Within ML-r2SCAN, triclinic CrO3 (chromium(VI) oxide) (space group P-1, no. 2) is found to have an infrared intensity I_IR of the strongest IR-active phonon of 1002 km/mol. cubic CdSe(110) covered by NaCl(100) was studied in ML-r²SCAN+rVV10 with HSE06 band edges, where its conduction band lineup (NaCl measured from CdSe) equals 3.04 eV. tetragonal Sc4Co3Pd (space group P4/mmm, no. 123) was studied in ML-r2SCAN, where its elastic stiffness constant C33 equals 186 GPa. cubic Y3TaC (space group Pm-3m, no. 221) was studied in ML-r2SCAN, where its elastic stiffness constant C11 equals 157 GPa. Within ML-r²SCAN with HSE06 band edges, a F-on-S substitution in cubic zirconium oxysulfide (in the growth environment that most promotes this defect) (remark: further charges may be stable) is found to have a formation energy in the +1 charge state with the Fermi level at the valence band maximum of -1.69 eV. cubic Na6O(PO4)Cl (space group F-43m, no. 216) was studied in ML-HSE06, where its n equals 1.507. Within ML-r2SCAN, GaCrSe2 (space group R-3m) is found to have an interband part of Im ε(ω) at a photon energy of 1 eV of 5.8. ZnPd6Ag6 (space group Immm) was studied in ML-r2SCAN, where its intensity reflection coefficient at 450 nm equals 52.8 %. ScZrIn6 (space group I4/mmm) was studied in ML-r2SCAN, where its ρλ product along the best axis equals 15.9 ×10⁻¹⁶ Ω m². Sr4OI6 (space group P63mc) (at 300 K) was studied in ML-r²SCAN+rVV10, where its 100 × κ_C/(κ_P + κ_C) equals 24.6. Within ML-r2SCAN, C8H10ClN3O (space group P-1) is found to have a reflectance in the transparent region below the gap of 0.0678. Within ML-r²SCAN+U and HSE06, tetragonal Ba2FeWO6 (space group I4/mmm, no. 139) is found to have an ε_ion of 22.3. Within ML-r²SCAN + SOC, orthorhombic Cs6Y2TeO12 (space group Cmmm, no. 65) is found to have a conduction-band spin-splitting constant α of 0.0000 eV Å. Within ML-r2SCAN, orthorhombic VRu6Ge5 (space group Immm, no. 71) is found to have a smallest principal Drude plasma energy ħω_p of 2.11 eV. triclinic C10H13ClN4S3 (space group P-1, no. 2) was studied in ML-r²SCAN+rVV10, where its valence-band separation E_v1 − E_v2 equals 0.024 eV. Within ML-r2SCAN, monoclinic Na8Nd7NbS20 (space group C2/c, no. 15) is found to have an ε_ion of 8.2. rhombohedral YFe3Pt4 (space group R-3m, no. 166) was studied in ML-r2SCAN, where its bulk-to-shear modulus ratio equals 2.88. Within ML-r2SCAN, trigonal Mg2Ru4AgSb3 (space group P-3m1, no. 164) is found to have a density of states at the Fermi level with spin-orbit coupling of 0.470 per eV per atom. triclinic RbAsO3 (space group P-1, no. 2) was studied in ML-r2SCAN, where its elastic stiffness constant C11 equals 47 GPa. trigonal Tl2PbTe2S6 (space group P-3, no. 147) was studied in ML-r²SCAN+rVV10, where its vibrational Helmholtz energy A_vib at 200 K equals -14.2 meV/atom. Within ML-r2SCAN, monoclinic KRb2Ca3InF12 (space group C2, no. 5) is found to have a hole DOS effective mass of 23.3 m_0. Within ML-r²SCAN+rVV10, the Ca(001)–sinoite-structured Si2N2O(110) interface (remark: this method failed a lab check) is found to have a W_ad (capped at 2γ_metal) of 1.14 J/m². Within ML-r2SCAN, orthorhombic K2CaBiO6 (space group Fmmm, no. 69) is found to have a lowest Drude plasma frequency of 0.62 eV. tetragonal MgBeS2 (space group I-42d, no. 122) (evaluated at temperature T = 300 K) was studied in ML-r2SCAN, where its 100 × κ_C/(κ_P + κ_C) equals 1.3. Gd3InSbTe4As3 (space group P-1) was studied in ML-r²SCAN+rVV10, where its maximum local magnetic moment equals 7.1 μB. LaRuGa (space group C2/m) was studied in ML-r2SCAN, where its interband part of Im ε(ω) at a photon energy of 0.5 eV equals 51. Within ML-r2SCAN, VCoPtRu (space group F-43m) is found to have a solar absorptance at zero transmittance of 32.2 %. orthorhombic BaTiOF4 (space group Pbcm, no. 57) was studied in ML-r2SCAN, where its ZPVE equals 52.5 meV/atom. Within ML-r2SCAN, hexagonal Ca3CuAu3Si2 (space group P-62m, no. 189) is found to have an elastic stiffness constant C12 of 51 GPa. Within ML-r2SCAN, Sc3AuOF12 (space group I4/mmm) is found to have a r2SCAN E_g w/o SOC of 1.85 eV. Within ML-r²SCAN+rVV10 with HSE06 band edges, a S-on-Bi substitution in cubic antiperovskite Sr3BiN (in the growth environment that most promotes this defect) (remark: further charges may be stable) is found to have a formation energy in the -1 charge state with the Fermi level at the valence band maximum of 2.59 eV. monoclinic Ca2NiMoO6 (space group P21/c, no. 14) (evaluated at temperature T = 300 K) was studied in ML-r²SCAN+U, where its lattice contribution to the thermal conductivity with 100 nm grains equals 3.68 W/m·K.